Surrogate-model predictions

| crystal | method | remark | W_sep [J m-2] |
|---|---|---|---|
| Cmcm HfGe2 (010) on Pnnm Zr2Se (100) | ML-estimated r2SCAN+rVV10 | - | 2.35 |
| Pnma NiSi(001) on P63mc GaN(10-10) | ML-estimated r2SCAN+rVV10 | this method failed a lab check: work of separation | 3.52 |